Approximate values: calculated results with some random noise added.

Modelling a vertical WSeS/MoSSe heterostructure of monolayers with approximate r2SCAN+rVV10 with HSE06 band edges, one finds that the conduction band offset (WSeS relative to MoSSe) is about -0.40 eV.
The entry for the PdTe2/1L-MoSSe (S side down) contact records the approximate r2SCAN+rVV10 work of adhesion W_adh for rigid separation as about 0.49 J m-2.
For the pair binding energy for C_O^-2 + La_Hf^-1 -> (C_O–La_Hf)^-3 (energy cost of separating the pair) for a C–La defect pair (C_O–La_Hf) in m-HfO2, the approximate PBE0 value is about -1.2 eV.
In the approximate hybrid DFT (HSE06) description of a B–Ge defect pair (B_Si–Ge_Si) in β-N4Si3, the pair binding energy for Fermi energy at the valence band edge (energy cost of separating the pair) is -0.05 eV.
Estimated valence band offset (VBO, barrier for holes) for amorphous Sn0.9Si0.1O2 in contact with 4H-SiC (remark: a learned potential made the glass) (approximate r2SCAN with hybrid band edges): about 1.71 eV.
Approximate r2SCAN (VASP, relaxed) predicts the E_seg relative to the bulk for sample 10 of silicon contacted by amorphous Ti0.50Si0.50 with the Si atom at site 2 of plane 1 (adjacent to 2 Ti and 2 Si) replaced by Sb to be -1.2 eV.
Here the pair binding energy for Mn_Ga^0 + V_Ga^0 -> (Mn_Ga–V_Ga)^0 (energy cost of separating the pair) for Mn on Ga's site next to a vacancy of Ga in wurtzite GaN (P63mc) is given by approximate hybrid DFT (HSE06) as 0.4 eV.
Evaluating the E_seg relative to the bulk for the gallium dopant replacing germanium at site 3 of atomic plane 2 (coordinated by 2 Ge and 2 Si) at the interface between Si0.5Ge0.5 and amorphous Ti0.33(Si,Ge)0.67, sample 2 with approximate r2SCAN (Ansatz, on VASP's structure) gives 0.09 eV.
For the junction between Ba0.5Sr0.5Hf0.75Sn0.25O3 and La0.5Bi0.5LuO3 on Ba0.5Sr0.5Hf0.75Sn0.25O3(001), the valence band offset (Ba0.5Sr0.5Hf0.75Sn0.25O3 relative to La0.5Bi0.5LuO3) at the approximate dielectric-dependent hybrid + SOC level of theory is about -1.13 eV.
Here the pair binding energy for neutral defects (energy cost of separating the pair) for F on O's site next to In on Hf's site in monoclinic HfO2 (P21/c) is given by approximate hybrid DFT (HSE06) as 5.5 eV.
For a Si–Ta defect pair (Si_Hf–Ta_Hf) in ferroelectric orthorhombic HfO2, we find the approximate hybrid DFT (HSE06) metastable transition level ε(0/-1) measured from the VBM to be about 4.2 eV.
Checked the approximate PBE0 transition level ε(+2/+1) measured from the VBM for an Y–vacancy defect pair (Y_La–V_O) in hexagonal La2O3 (P-3m1, #164) and got 4.26 eV.
